Estimates for ideal, clean interfaces

formula & theory & remark & interfacial work of separation [J/m^2] \\
\hline
BaSiO$_3$(001)/NaRhO$_2$(10-14) junction & surrogate r2SCAN+rVV10 & - & 0.7 \\
Bi$_2$In$_4$S$_9$(001)/SmSI(0001) junction & surrogate r2SCAN+rVV10 & - & 0.2 \\
interface between Au(001) and scheelite-structured HfGeO$_4$(112) & surrogate r2SCAN+rVV10 & this method failed a lab check: a work of adhesion's change between two substrates & 1 \\
TaMoN(001)/CsAgO(110) junction & surrogate r2SCAN+rVV10 & this method failed a lab check: work of separation & 0.8 \\
SnF$_3$(100)/YCuS$_2$(100) junction & surrogate r2SCAN+rVV10 & - & 0.8 \\
Nb(100)/RuO$_2$(101) junction & surrogate r2SCAN+rVV10 & - & 4.7 \\
MoP$_2$(010)/SrNiF$_6$(11-20) junction & surrogate r2SCAN+rVV10 & this method failed a lab check: work of separation & 1.4 \\
CaMg$_2$Sb$_2$(0001)/TlSbTe$_2$(0001) junction & surrogate r2SCAN+rVV10 & - & 0.5 \\
HoHg(111)/Cs(110) junction & surrogate r2SCAN+rVV10 & - & 0.8 \\
CoGa(111)/Hf$_2$Si(211) junction & surrogate r2SCAN+rVV10 & - & 4.4 \\
Mg$_2$NF(001)/Ca$_3$PN(100) junction & surrogate r2SCAN+rVV10 & - & 0.8 \\
ZrSi$_2$(001)/CuSbS$_2$(001) junction & surrogate r2SCAN+rVV10 & this method failed a lab check: work of separation & 1.4 \\